Surrogate-model predictions for real and hypothetical materials (not simulated directly).

At the ML-HSE06 with spin–orbit coupling level, the interface of InAlAs (62.5% In) with InGaAs (18.75% In), pseudomorphic on InP(001) (remark: this method failed a lab check) shows a conduction band offset (In₀.₁₈₇₅Ga₀.₈₁₂₅As relative to In₀.₆₂₅Al₀.₃₇₅As) of -0.3 eV.
According to ML-HSE06 with spin–orbit coupling, the interface of AlAsP (56.25% P) with In₀.₃₁₂₅Al₀.₆₈₇₅As₀.₄₃₇₅Sb₀.₅₆₂₅, pseudomorphic on InP(001) (remark: this method failed a lab check) has a conduction band offset (In₀.₃₁₂₅Al₀.₆₈₇₅As₀.₄₃₇₅Sb₀.₅₆₂₅ relative to AlAs₀.₄₃₇₅P₀.₅₆₂₅) of 0.6 eV.
At the ML-HSE06 with spin–orbit coupling level, the interface of In₀.₃₇₅Al₀.₂₅Ga₀.₃₇₅Sb with In₀.₅Al₀.₅As₀.₂₅P₀.₇₅, pseudomorphic on InP(001) (remark: this method failed a lab check) shows a conduction band offset (In₀.₅Al₀.₅As₀.₂₅P₀.₇₅ relative to In₀.₃₇₅Al₀.₂₅Ga₀.₃₇₅Sb) of -0.1 eV.
According to ML-HSE06 with spin–orbit coupling, the interface of InGaAs (6.25% In) with indium arsenide, pseudomorphic on GaAs(001) (remark: this method failed a lab check) has a conduction band offset (InAs relative to In₀.₀₆₂₅Ga₀.₉₃₇₅As) of -0.5 eV.
At the ML-HSE06 with spin–orbit coupling level, the interface of HgZnS (37.5% Hg) with SiGe (21.875% Ge), pseudomorphic on Si₀.₆₈₇₅Ge₀.₃₁₂₅(001) (remark: this method failed a lab check) shows a conduction band offset (Si₀.₇₈₁₂₅Ge₀.₂₁₈₇₅ relative to Hg₀.₃₇₅Zn₀.₆₂₅S) of 0.3 eV.
According to ML-HSE06 with spin–orbit coupling, the interface of Cd₀.₉₃₇₅Mg₀.₀₆₂₅S₀.₁₂₅Te₀.₈₇₅ with ZnCdTe (43.75% Zn), pseudomorphic on AlSb(001) (remark: this method failed a lab check) has a conduction band offset (Zn₀.₄₃₇₅Cd₀.₅₆₂₅Te relative to Cd₀.₉₃₇₅Mg₀.₀₆₂₅S₀.₁₂₅Te₀.₈₇₅) of 0.4 eV.
At the ML-HSE06 with spin–orbit coupling level, the interface of In₀.₂₅Ga₀.₇₅As₀.₀₆₂₅Sb₀.₉₃₇₅ with InAlSb (25% In), pseudomorphic on AlP(001) (remark: this method failed a lab check) shows a conduction band offset (In₀.₂₅Al₀.₇₅Sb relative to In₀.₂₅Ga₀.₇₅As₀.₀₆₂₅Sb₀.₉₃₇₅) of -0.1 eV.
According to ML-HSE06 with spin–orbit coupling, In0.8125Ga0.1875As0.875Sb0.125/GaSb on In0.9375Ga0.0625As(001) (remark: this method failed a lab check) has a conduction band offset (GaSb relative to In₀.₈₁₂₅Ga₀.₁₈₇₅As₀.₈₇₅Sb₀.₁₂₅) of 0.9 eV.
At the ML-HSE06 with spin–orbit coupling level, the interface of AlGaAs (25% Al) with AlGaAs (37.5% Al), pseudomorphic on GaP(001) (remark: this method failed a lab check) shows a conduction band offset (Al₀.₃₇₅Ga₀.₆₂₅As relative to Al₀.₂₅Ga₀.₇₅As) of -0.1 eV.
At the ML-HSE06 with spin–orbit coupling level, the interface of germanium with indium antimonide, pseudomorphic on Al₀.₄₃₇₅Ga₀.₅₆₂₅As(001) (remark: this method failed a lab check) shows a conduction band offset (InSb relative to Ge) of -0.3 eV.
According to ML-HSE06 with spin–orbit coupling, the interface of ZnCdTe (6.25% Zn) with CdMgTe (50% Cd), pseudomorphic on CdTe(001) (remark: this method failed a lab check) has a conduction band offset (Cd₀.₅Mg₀.₅Te relative to Zn₀.₀₆₂₅Cd₀.₉₃₇₅Te) of 0.5 eV.
According to ML-HSE06 with spin–orbit coupling, the interface of GaAs₀.₁₂₅P₀.₅₆₂₅Sb₀.₃₁₂₅ with In₀.₁₈₇₅Ga₀.₈₁₂₅As₀.₈₇₅P₀.₁₂₅, pseudomorphic on GaAs(110) (remark: this method failed a lab check) has a conduction band offset (In₀.₁₈₇₅Ga₀.₈₁₂₅As₀.₈₇₅P₀.₁₂₅ relative to GaAs₀.₁₂₅P₀.₅₆₂₅Sb₀.₃₁₂₅) of -0.4 eV.
According to ML-HSE06 with spin–orbit coupling, the interface of gallium antimonide with In₀.₆₈₇₅Al₀.₃₁₂₅As₀.₇₅Sb₀.₂₅, pseudomorphic on GaSb(110) (remark: this method failed a lab check) has a conduction band offset (In₀.₆₈₇₅Al₀.₃₁₂₅As₀.₇₅Sb₀.₂₅ relative to GaSb) of -0.5 eV.
According to ML-HSE06 with spin–orbit coupling, Ge0.96875Sn0.03125/AlP0.5625Sb0.4375 on Si(001) (remark: this method failed a lab check) has a conduction band offset (AlP₀.₅₆₂₅Sb₀.₄₃₇₅ relative to Ge₀.₉₆₈₇₅Sn₀.₀₃₁₂₅) of -0.3 eV.
At the ML-HSE06 with spin–orbit coupling level, In0.5Al0.5As/In0.625Al0.375As0.9375P0.0625 on AlAs0.5625Sb0.4375(001) (remark: this method failed a lab check) shows a conduction band offset (In₀.₆₂₅Al₀.₃₇₅As₀.₉₃₇₅P₀.₀₆₂₅ relative to In₀.₅Al₀.₅As) of -0.2 eV.
According to ML-HSE06 with spin–orbit coupling, the interface of gallium arsenide with In₀.₁₈₇₅Al₀.₂₅Ga₀.₅₆₂₅As, pseudomorphic on InP(110) (remark: this method failed a lab check) has a conduction band offset (In₀.₁₈₇₅Al₀.₂₅Ga₀.₅₆₂₅As relative to GaAs) of 0.2 eV.
According to ML-HSE06 with spin–orbit coupling, the interface of AlAsSb (12.5% Sb) with Hg₀.₁₂₅Zn₀.₈₇₅S₀.₁₂₅Se₀.₈₇₅, pseudomorphic on Si₀.₇₅Ge₀.₂₅(001) (remark: this method failed a lab check) has a conduction band offset (Hg₀.₁₂₅Zn₀.₈₇₅S₀.₁₂₅Se₀.₈₇₅ relative to AlAs₀.₈₇₅Sb₀.₁₂₅) of -0.2 eV.
At the ML-HSE06 with spin–orbit coupling level, the interface of Al₀.₈₇₅Ga₀.₁₂₅As₀.₅₆₂₅P₀.₄₃₇₅ with Hg₀.₁₈₇₅Zn₀.₅₆₂₅Cd₀.₂₅S₀.₄₃₇₅Se₀.₄₃₇₅Te₀.₁₂₅, pseudomorphic on Ge(110) (remark: this method failed a lab check) shows a conduction band offset (Hg₀.₁₈₇₅Zn₀.₅₆₂₅Cd₀.₂₅S₀.₄₃₇₅Se₀.₄₃₇₅Te₀.₁₂₅ relative to Al₀.₈₇₅Ga₀.₁₂₅As₀.₅₆₂₅P₀.₄₃₇₅) of -0.6 eV.
According to ML-HSE06 with spin–orbit coupling, the interface of CdMgS (93.75% Cd) with HgZnSe (62.5% Hg), pseudomorphic on MgS₀.₁₂₅Se₀.₈₇₅(001) (remark: this method failed a lab check) has a conduction band offset (Hg₀.₆₂₅Zn₀.₃₇₅Se relative to Cd₀.₉₃₇₅Mg₀.₀₆₂₅S) of -0.8 eV.
According to ML-HSE06 with spin–orbit coupling, Al0.8125Ga0.1875As/Al0.0625Ga0.9375P on InP(001) (remark: this method failed a lab check) has a conduction band offset (Al₀.₀₆₂₅Ga₀.₉₃₇₅P relative to Al₀.₈₁₂₅Ga₀.₁₈₇₅As) of -0.3 eV.
At the ML-HSE06 with spin–orbit coupling level, the interface of AlAsSb (31.25% Sb) with AlGaAs (68.75% Al), pseudomorphic on Al₀.₉₃₇₅Ga₀.₀₆₂₅As(110) (remark: this method failed a lab check) shows a conduction band offset (Al₀.₆₈₇₅Ga₀.₃₁₂₅As relative to AlAs₀.₆₈₇₅Sb₀.₃₁₂₅) of 0.4 eV.
At the ML-HSE06 with spin–orbit coupling level, Zn0.625Mg0.375S0.9375Te0.0625/AlAs0.0625P0.9375 on GaAs(001) (remark: this method failed a lab check) shows a conduction band offset (AlAs₀.₀₆₂₅P₀.₉₃₇₅ relative to Zn₀.₆₂₅Mg₀.₃₇₅S₀.₉₃₇₅Te₀.₀₆₂₅) of -0.4 eV.
According to ML-HSE06 with spin–orbit coupling, Zn0.9375Mg0.0625Se/AlAs0.75Sb0.25 on GaAs(001) (remark: this method failed a lab check) has a conduction band offset (AlAs₀.₇₅Sb₀.₂₅ relative to Zn₀.₉₃₇₅Mg₀.₀₆₂₅Se) of 0.1 eV.
According to ML-HSE06 with spin–orbit coupling, the interface of InGaAs (37.5% In) with In₀.₆₂₅Al₀.₃₇₅As₀.₇₅P₀.₂₅, pseudomorphic on AlP₀.₃₇₅Sb₀.₆₂₅(110) (remark: this method failed a lab check) has a conduction band offset (In₀.₆₂₅Al₀.₃₇₅As₀.₇₅P₀.₂₅ relative to In₀.₃₇₅Ga₀.₆₂₅As) of 0.5 eV.
According to ML-HSE06 with spin–orbit coupling, the interface of AlGaP (12.5% Al) with InGaP (18.75% In), pseudomorphic on GaP(001) (remark: this method failed a lab check) has a conduction band offset (In₀.₁₈₇₅Ga₀.₈₁₂₅P relative to Al₀.₁₂₅Ga₀.₈₇₅P) of 0.0 eV.
At the ML-HSE06 with spin–orbit coupling level, the interface of InGaAs (25% In) with Al₀.₉₃₇₅Ga₀.₀₆₂₅As₀.₉₃₇₅Sb₀.₀₆₂₅, pseudomorphic on In₀.₇₅Al₀.₂₅As(001) (remark: this method failed a lab check) shows a conduction band offset (Al₀.₉₃₇₅Ga₀.₀₆₂₅As₀.₉₃₇₅Sb₀.₀₆₂₅ relative to In₀.₂₅Ga₀.₇₅As) of 0.7 eV.
At the ML-HSE06 with spin–orbit coupling level, the interface of GaAsSb (6.25% Sb) with InAlAs (31.25% In), pseudomorphic on In₀.₄₃₇₅Al₀.₅₆₂₅P(001) (remark: this method failed a lab check) shows a conduction band offset (In₀.₃₁₂₅Al₀.₆₈₇₅As relative to GaAs₀.₉₃₇₅Sb₀.₀₆₂₅) of 0.2 eV.
According to ML-HSE06 with spin–orbit coupling, In0.3125Ga0.6875As0.0625Sb0.9375/In0.0625Al0.9375As on GaSb(001) (remark: this method failed a lab check) has a conduction band offset (In₀.₀₆₂₅Al₀.₉₃₇₅As relative to In₀.₃₁₂₅Ga₀.₆₈₇₅As₀.₀₆₂₅Sb₀.₉₃₇₅) of 0.1 eV.
At the ML-HSE06 with spin–orbit coupling level, the interface of Mg₀.₃₇₅Cd₀.₁₂₅Zn₀.₅O with zinc oxide, pseudomorphic on ZnO(0001) (remark: this method failed a lab check) shows a conduction band offset (ZnO relative to Mg₀.₃₇₅Cd₀.₁₂₅Zn₀.₅O) of -0.2 eV.
At the ML-HSE06 with spin–orbit coupling level, the interface of AlGaAs (25% Al) with aluminum arsenide, pseudomorphic on GaAs(001) (remark: this method failed a lab check) shows a conduction band offset (AlAs relative to Al₀.₂₅Ga₀.₇₅As) of -0.1 eV.
According to ML-HSE06 with spin–orbit coupling, In0.8125Ga0.1875As/In0.75Al0.25As on InP(001) (remark: this method failed a lab check) has a conduction band offset (In₀.₇₅Al₀.₂₅As relative to In₀.₈₁₂₅Ga₀.₁₈₇₅As) of 0.3 eV.
According to ML-HSE06 with spin–orbit coupling, the interface of indium arsenide with In₀.₃₁₂₅Ga₀.₆₈₇₅As₀.₁₈₇₅Sb₀.₈₁₂₅, pseudomorphic on InAs(110) (remark: this method failed a lab check) has a conduction band offset (In₀.₃₁₂₅Ga₀.₆₈₇₅As₀.₁₈₇₅Sb₀.₈₁₂₅ relative to InAs) of 0.6 eV.